- Sn(100)/Ti-terminated Ti<sub>2</sub>AlC(0001) stack: ML-r²SCAN+rVV10 (remark: this method failed a lab check) work of separation 3.41 J/m2